Surrogate-model predictions

litharge-type SnO, complex of a single Na atom replacing Sn and Ba substituting for Sn at nearest-neighbour separation
functional: estimated HSE06
remark: shallow levels aren't counted
distance of the 0/-1 level below the conduction band: 0.39 eV

bixbyite In2O3, 1NN complex of N at an interstitial site with Ca occupying one In site
functional: ML-estimated HSE06
remark: shallow levels aren't counted
transition level below conduction band (+2/+1): 1.76 eV

β-Ga2O3, Ca on Ga's site next to Sn on Ga's site
functional: ML-estimated HSE06
remark: shallow levels aren't counted
+1/0 thermodynamic level below the CBM: 3.7 eV

α-Al2O3, N replacing an O atom next to W replacing an Al atom
functional: ML-predicted HSE06
remark: shallow levels aren't counted
charge transition level (+2/+1) below the conduction band minimum: 5.12 eV

rutile SnO2, Zn at a site normally held by Sn as a nearest neighbour of Sc at a site normally held by Sn
functional: estimated HSE06
remark: shallow levels aren't counted
depth of the -1/-2 level below the CBM: 1.22 eV

tetragonal SrTiO3, Zr occupying one Ti site directly beside substitutional Ca on the Ti site
functional: ML-HSE06
remark: shallow levels aren't counted
transition level below conduction band (+1/0): 2.95 eV

cuprite Cu2O, nearest-neighbour pair of the Sn_Cu substitutional defect and substitutional La on the Cu site
functional: surrogate HSE06
remark: shallow levels aren't counted
distance of the +1/0 level below the conduction band: 0.44 eV

α-quartz SiO2, Cu at an interstitial site and the N_i defect on neighbouring sites
functional: ML-estimated HSE06
remark: shallow levels aren't counted
distance of the 0/-2 level below the conduction band: 0.82 eV

monoclinic ZrO₂, vanadium interstitial defect paired with molybdenum on the zirconium site
functional: surrogate DFT-HSE06
remark: shallow levels aren't counted
(4+/3+) charge transition level below the CBM: 3.01 eV

InGaZnO4 (P2/m), Re on Zn's site next to Zn on O's site, an ordered alloy
functional: surrogate HSE06
remark: shallow levels aren't counted
transition level below conduction band (0/-1): 0.07 eV

w-AlN, first-neighbour pair formed by the Li_i defect and the B_Al substitutional defect
functional: ML-HSE06
remark: shallow levels aren't counted
transition level below conduction band (+1/-1): 0.4 eV

B4 ZnO, Mg on Zn's site next to Te on O's site
functional: ML-predicted HSE06
remark: shallow levels aren't counted
+1/0 thermodynamic level below the CBM: 1.97 eV

wurtzite GaN, Ta on Ga's site next to a vacancy of N
functional: ML-predicted HSE06
remark: shallow levels aren't counted
E_C − ε(+2/+1): 1.52 eV

bulk hexagonal BN, substitutional Ga on the B sublattice paired with Ta in place of one B atom
functional: estimated HSE06
remark: shallow levels aren't counted
transition level below conduction band (+2/+1): 3.35 eV

monoclinic HfO2, nearest-neighbor pair of tantalum in place of one hafnium atom and rhenium substituting for hafnium
functional: estimated HSE06
remark: shallow levels aren't counted
E_C − ε(+3/+2): 3.34 eV